These notes report only estimates from a machine-learned model of what the named methods would give, not calculations or measurements. Some random noise has been added.

[ML-estimated HSE06] The neutral-pair binding energy (positive when the pair is more stable than its separate neutral parts) for the 1NN complex of substitutional W on the Ge site with Cl on the Ge sublattice in germanium is about 1.62 eV.
For the total binding energy (energy released on assembling the neutral cluster from isolated neutral defects) for the dopant-decorated vacancy Sn2Te2V in germanium, the ML-estimated HSE06 value is about 5.5 eV.
The ML-estimated HSE06 data give the total complex binding energy (summed formation energies of the neutral constituents minus that of the neutral cluster) for a vacancy with one Sn and three As on neighbouring lattice sites in Ge as about 4.9 eV.
The ML-estimated HSE06 number for the defect-defect binding energy of one Ag atom in place of a host Ge atom as a nearest neighbour of a vacancy left by a missing Ge atom in germanium (remark: all defects neutral) is 1.1 eV.
Entry for Ta at an interstitial site bound to a vacant site bordered by one Mg in substitutional positions in Ge (Fd-3m): ML-estimated HSE06 interstitial detachment energy (cost of moving the added interstitial far from the cluster, all species neutral) = 2.5 eV.
According to ML-estimated HSE06, the defect binding energy (pair and separate parts all uncharged, positive means bound) for Si containing B on the Si sublattice and a single vanadium interstitial as nearest neighbours equals 1.64 eV.
What does ML-estimated HSE06 give for the total binding energy of a monovacancy with two Sb and two In substituted in its first shell in Ge (remark: all defects neutral)? 4.7 eV.
The ML-estimated HSE06 number for the stepwise interstitial binding energy of the B_i defect attached to a single Ga3V defect in germanium (remark: all defects neutral) is 4.82 eV.
For a system consisting of the first-neighbour pair formed by interstitial O and a substitutional S atom in silicon, the ML-estimated HSE06 pair binding energy (energy of the isolated neutral defects minus that of the neutral pair) is 0.5 eV.
Property: trap binding energy (last interstitial only, all species neutral, positive if trapped); system: Ni at an interstitial site trapped by a vacancy with two Be on neighbouring lattice sites in Ge (Fd-3m); ML-estimated HSE06 value: 2.2 eV.
Q: What is the ML-estimated HSE06 interstitial trapping energy for the Ta interstitial held at a monovacancy with two Be substituted in its first shell in germanium (remark: all defects neutral)? A: about 2.6 eV.
The predicted pair binding energy (neutral charge states, negative if unbound) for a single Ni interstitial and Se substituting for Si side by side in silicon, using ML-estimated HSE06, is 0.2 eV.
In the ML-estimated HSE06 description of the complex formed when the Cr interstitial joins the Te3V complex in silicon, the trapping energy (energy released when the neutral cluster binds one more neutral interstitial) is about 1.0 eV.
For the 1NN complex of a single O interstitial with Nb on the Ge sublattice in germanium, the pair dissociation energy (energy needed to split the neutral pair into isolated neutral defects) at the ML-estimated HSE06 level of theory is about 1.6 eV.
The interstitial trapping energy (energy before capture minus energy after, neutral charge states throughout) for the B2V complex in germanium with a single Ru interstitial attached, according to ML-estimated HSE06, is 4.3 eV.
